Estimates from a network trained on simulations:

crystal  space group  functional  remark  result
amorphous Hf69Ni25Al6 oxynitride with 20% N  -  ML-r2SCAN+rVV10  a learned potential made the glass  E 149 GPa
PuFeSbO6(10-12)  P-31c, #163  ML-r2SCAN+U  -  surface formation energy 1.02 J m⁻²